Machine-learning estimates, not calculations

At the surrogate r²SCAN+rVV10 level, tetragonal Nb₃B₂(100)/cubic NaI(110) (remark: this method failed a lab check: work of separation) shows an interface separation energy of 1.08 J m⁻². According to surrogate r²SCAN+rVV10, hexagonal YB₂(101̄1)/orthorhombic BaPd(010) has an interface separation energy of 1.06 J m⁻².